Surrogate-model predictions

4H-SiC [P63mc], Au on Si's site next to S on Si's site / ML-estimated HSE06 / binding energy (positive if they attract) (Au_Si(-2) + S_Si(+2) → Au_Si–S_Si(0)) 2.18 eV
baddeleyite (ZrO₂), Fe–B defect pair (Feᵢ–B_Zr) / ML-estimated HSE06 / binding energy (positive if they attract) (between neutral defects) 4.18 eV
corundum (Al₂O₃), Cr–La defect pair (Crᵢ–La_Al) / surrogate HSE06 / binding energy (positive if they attract) (La_Al(0) + Cr_i(+3) → La_Al–Cr_i(+3)) 0.46 eV
monoclinic ordered Hf₀.₅Zr₀.₅O₂ [Pc], Te–La defect pair (Te_O–La_Hf), an ordered alloy / ML-estimated HSE06 / binding energy (positive if they attract) (La_Hf(-1) + Te_O(0) → La_Hf–Te_O(-1)) 0.38 eV
bixbyite In₂O₃, Zn–Re defect pair (Zn_In–Re_In) / estimated HSE06 / binding energy (positive if they attract) (Fermi level at the host's own trapped hole's level) 0.54 eV
cubic ZnTe [F4̄3m], H–C defect pair (Hᵢ–C_Te) / ML-estimated HSE06 / binding energy (positive if they attract) (Fermi level at the valence band's top) 1.48 eV
ZrSiO4 [I41/amd], F on O's site next to interstitial Li / surrogate HSE06 / binding energy (positive if they attract) (F_O(-1) + Li_i(-1) → F_O–Li_i(-2)) 0.3 eV
monoclinic InGaZnO₄ [P2/m], F–P defect pair (Fᵢ–P_O), an ordered alloy / estimated HSE06 / binding energy (positive if they attract) (between neutral defects) 2.37 eV
2H-MoS2 [P63/mmc], interstitial O next to interstitial vanadium (V, which isn't a vacancy) / ML-predicted HSE06 / binding energy (positive if they attract) (Fermi level at the conduction band's bottom) 0.27 eV
c-boron nitride, interstitial hydrogen atom paired with a zinc-on-boron substitution / ML-estimated HSE06 / binding energy (positive if they attract) (Zn_B(-1) + H_i(-1) → Zn_B–H_i(-2)) -0.23 eV
hexagonal La₂O₃ [P3̄m1], Zr–Ag defect pair (Zr_La–Ag_La) / surrogate HSE06 / binding energy (positive if they attract) (Ag_La(-2) + Zr_La(-1) → Ag_La–Zr_La(-3)) 0.2 eV
zinc-blende ZnSe [F-43m], vacancy of Zn next to interstitial F / surrogate HSE06 / binding energy (positive if they attract) (v_Zn(0) + F_i(0) → v_Zn–F_i(0)) 1.03 eV